* Si covered by a-Hf0.6Ga0.4O1.8: ML-r2SCAN with hybrid band edges (remark: a learned potential made the glass; this method failed a lab check) conduction band discontinuity ΔEc (positive if higher in Hf0.6Ga0.4O1.8) 1.0 eV
* 4H-SiC covered by a-Be0.6Ge0.4O1.2N0.13: ML-r2SCAN with hybrid band edges (remark: a learned potential made the glass; this method failed a lab check) conduction band discontinuity ΔEc (positive if higher in Be0.6Ge0.4O1.2N0.13) 0.5 eV